Output of a DFT surrogate for real and hypothetical materials (not first-principles results):

ML-r2SCAN with HSE06's shift predicts that amorphous Hf38Zr32Al21Si9 oxide (remark: a learned potential made the glass; this method failed a lab check) has an estimated Tauc gap of 5.41 eV.

ML-r2SCAN with HSE06's shift gives amorphous Ga28Sb22Se50 (remark: a learned potential made the glass; this method failed a lab check) an estimated Tauc gap of 1.07 eV.

ML-r2SCAN with HSE06's shift predicts that non-crystalline Zn–O–N (55.7 at.% Zn, 21.7 at.% O and 22.6 at.% N) (remark: a learned potential made the glass; this method failed a lab check) has an estimated Tauc gap of 1.81 eV.

ML-r2SCAN with HSE06's shift predicts that non-crystalline GaGeSe (atomic ratio Ga:Ge:Se = 44:16:40) (remark: a learned potential made the glass; this method failed a lab check) has an estimated Tauc gap of 1.07 eV.

ML-r2SCAN with HSE06's shift predicts that non-crystalline Zn$_{12.8}$P$_{11.8}$Si$_{11.1}$O$_{64.3}$ (remark: a learned potential made the glass; this method failed a lab check) has an estimated Tauc gap of 5.20 eV.

ML-r2SCAN with HSE06's shift predicts that non-crystalline WSe (atomic ratio W:Se = 18:82) (remark: a learned potential made the glass; this method failed a lab check) has an estimated Tauc gap of 1.54 eV.

ML-r2SCAN with HSE06's shift gives amorphous Sn37Ga32Si31 oxide (remark: a learned potential made the glass; this method failed a lab check) an estimated Tauc gap of 3.29 eV.

ML-r2SCAN with HSE06's shift predicts that non-crystalline La$_{27}$Al$_{7.4}$Hf$_{4.7}$O$_{60.9}$ (remark: a learned potential made the glass; this method failed a lab check) has an estimated Tauc gap of 5.27 eV.

ML-r2SCAN with HSE06's shift predicts that non-crystalline GaAsTe (atomic ratio Ga:As:Te = 11:56:33) (remark: a learned potential made the glass; this method failed a lab check) has an estimated Tauc gap of 0.73 eV.

ML-r2SCAN with HSE06's shift gives amorphous In63Zn21W16 oxide (remark: a learned potential made the glass; this method failed a lab check) an estimated Tauc gap of 3.03 eV.

ML-r2SCAN with HSE06's shift predicts that non-crystalline Si–Ti–O–N (22.7 at.% Si, 14.5 at.% Ti, 39.6 at.% O and 23.2 at.% N) (remark: a learned potential made the glass; this method failed a lab check) has an estimated Tauc gap of 3.48 eV.

ML-r2SCAN with HSE06's shift predicts that amorphous Si52B27Al21 oxide (remark: a learned potential made the glass; this method failed a lab check) has an estimated Tauc gap of 7.23 eV.

ML-r2SCAN with HSE06's shift predicts that non-crystalline Al$_{15.1}$La$_{11.7}$Si$_{11}$O$_{62.2}$ (remark: a learned potential made the glass; this method failed a lab check) has an estimated Tauc gap of 6.31 eV.

ML-r2SCAN with HSE06's shift gives non-crystalline Zn–Zr–O–N (49.4 at.% Zn, 4.3 at.% Zr, 23.2 at.% O and 23.2 at.% N) (remark: a learned potential made the glass; this method failed a lab check) an estimated Tauc gap of 1.99 eV.

ML-r2SCAN with HSE06's shift gives non-crystalline Ta$_{14.3}$Lu$_{13.3}$Hf$_{5.6}$O$_{66.8}$ (remark: a learned potential made the glass; this method failed a lab check) an estimated Tauc gap of 4.93 eV.

ML-r2SCAN with HSE06's shift gives amorphous Zr67W23Ti10 oxide (remark: a learned potential made the glass; this method failed a lab check) an estimated Tauc gap of 4.17 eV.